According to ML-r2SCAN+rVV10 with HSE06 band edges, CuZn(110) on LiNbO3(11−20) (lithium niobate structure) has an E$_{c}$ − E$_{F}$ at the interface of 0.75 eV.
According to ML-r2SCAN+rVV10 with HSE06 band edges, a film of Bi(0001) on Hf-terminated SrHfO$_{3}$(010) has an E$_{c}$ − E$_{F}$ at the interface of 3.12 eV.
According to ML-r2SCAN+rVV10 with HSE06 band edges, a film of Zn(0001) on Sr-terminated SrZrO$_{3}$(101) has an E$_{c}$ − E$_{F}$ at the interface of 1.76 eV.
At the ML-r2SCAN+rVV10 with HSE06 band edges level, Na(110) on MgAl2O4(001) (spinel structure) shows an E$_{c}$ − E$_{F}$ at the interface of 1.74 eV.
According to ML-r2SCAN+rVV10 with HSE06 band edges, a film of Cu(001) on CaF$_{2}$(110) has an E$_{c}$ − E$_{F}$ at the interface of 4.24 eV.
According to ML-r2SCAN+rVV10 with HSE06 band edges, a film of Ni(001) on Sc$_{2}$Si$_{2}$O$_{7}$(111) has an E$_{c}$ − E$_{F}$ at the interface of 2.20 eV.
According to ML-r2SCAN+rVV10 with HSE06 band edges, a film of Cr(110) on Pb-terminated PbTiO$_{3}$(100) has an E$_{c}$ − E$_{F}$ at the interface of 0.63 eV.
At the ML-r2SCAN+rVV10 with HSE06 band edges level, a film of Pt$_{3}$Sn(111) on ZnGa$_{2}$O$_{4}$(001) shows an E$_{c}$ − E$_{F}$ at the interface of 1.52 eV.